At the ML-HSE06 level, Zn on Mg's site in Ca2Mg2Zn3O7 [R3] (remark: further charges may be stable) shows a transition level above valence band (0/-1) of 4.3 eV.

At the ML-r2SCAN level, rhombohedral Ag1 Au2 Ba6 P1 [R3, no. 146] shows an estimated band gap of 0.0 eV.

At the ML-r2SCAN+rVV10 level, cubic AlP (110) on cubic K2Pt (110), fit 2 (remark: this method failed a lab check) shows a work of separation of 1.1 J/m².

According to ML-r2SCAN, BaInAlTe4 [I222] has a mean electron effective mass of 0.3 electron masses.

At the ML-r2SCAN+rVV10 level, a (11-1) slab of monoclinic Ag1 Ni1 Te4 [P2/c, no. 13] shows a work function of 4.9 eV.

At the ML-r2SCAN level, largely disordered Pb3Ti/amorphous ZrO2 (remark: a learned potential made the glass; this method failed a lab check) shows an effective work function of 3.9 eV.

According to ML-r2SCAN, quasi-harmonic to first order, Mg2In2O5 [Pbam] has a mean linear thermal expansion at 300 K by r2SCAN of 9 10⁻⁶/K.

According to ML-r2SCAN, orthorhombic C1 Si1 Ti3 [Cmcm, no. 63] has a resistivity at 300 K of 26 μΩ cm.

At the ML-r2SCAN with HSE06 band edges level, Cd on In's site in CdInW2O8 [C2/c] (in the growth that favours it most) (remark: further charges may be stable) shows a formation energy with Fermi level in mid gap of -0.1 eV.

At the ML-r2SCAN level, Tc5FeRh2 [Amm2] shows an estimated band gap of 0.0 eV.

According to ML-DD-r2SCANH with spin-orbit coupling, orthorhombic ordered Li2Ge0.5Si0.5O3 [Pmn21, no. 31] has an estimated band gap of 8.7 eV.

At the ML-r2SCAN+rVV10 level, hexagonal Bi1 Cs2 Rb4 Sb1 [P-6m2, no. 187] shows a hole mass of 2.3 m_e.

According to ML-r2SCAN+U+rVV10 and HSE06, orthorhombic F7 Na1 Ni1 V1 [Imma, no. 74] has an electronic permittivity of 2.3.

According to ML-r2SCAN+U, monoclinic Co2 F15 Ga1 Mo2 [Pc, no. 7] (remark: without LO-TO splitting) has a highest zone-center phonon frequency of 672 cm⁻¹.

According to ML-r2SCAN, Nb7Ir [I4/mmm] has a shear modulus of 70 GPa.

According to ML-HSE06 with spin–orbit coupling, the Ga0.25In0.75As–AlSb0.6875As0.3125 heterointerface on a (001) In0.5Al0.5As substrate (remark: this method failed a lab check) has an electron barrier from the first layer into the second of 1.0 eV.

According to ML-r2SCAN, Pt2Ga3 on BP(110) has an interface energy of 1.6 J/m².

According to ML-r2SCAN with HSE06 band edges, B on Si's site in Si2CO6 [R-3] (remark: further charges may be stable) has a transition level above valence band (0/-1) of 2.7 eV.

According to an ML model of a dielectric-dependent hybrid with spin–orbit coupling, the SrSnO3–LaGaO3 heterointerface on a (001) Ba0.5Ca0.5HfO3 substrate (remark: this method failed a lab check) has an electron barrier from the first layer into the second of 1.7 eV.

According to ML-r2SCAN+rVV10, W (110)/RuO2 (110) (remark: this method failed a lab check) has a work of separation of 3.9 J/m².

At the ML-r2SCAN level, a dilute B solute in Cu [Fm-3m] shows a heat of solution from its element of 1.2 eV.

According to ML-r2SCAN, the LaB6–ZnSe (001) interface has an interface energy of 0.5 J/m².

At the ML-r2SCAN level, the (0001) surface of Sr2C [P-3m1] shows a surface energy of 0.3 J/m².

According to ML-r2SCAN+rVV10 with HSE06 band edges, the chalcopyrite MgGeP2 (001)/tetragonal CdZnTe2 (100) [zincblende (110)] heterojunction has a valence offset (film less substrate) of -0.2 eV.